Values estimated by a neural network for known or invented materials (not first-principles results):

Formula  Theory  Remark  Estimated Tauc gap energy E<sub>T</sub> [eV]
Mg<sub>18</sub>Se<sub>82</sub> glass  ML-r2SCAN with HSE06's shift  a learned potential made the glass; this method failed a lab check  1.63